Compound, Method, Remark, Young's modulus [GPa]
amorphous Y69Ni31 oxide, ML-r2SCAN+rVV10, a learned potential made the glass, 108